A fitted model's guesses for real and hypothetical materials (not simulated directly).

[ML-DD-r2SCANH with spin-orbit coupling] orthorhombic HgBe₂Te₃ in C222₁: bandgap difference (lowest direct − fundamental, DD-r2SCANH) = 0.04 eV
[ML-DD-r2SCANH with spin-orbit coupling] tetragonal ZnB₂Te₄ in I4̄: bandgap difference (lowest direct − fundamental, DD-r2SCANH) = 0.09 eV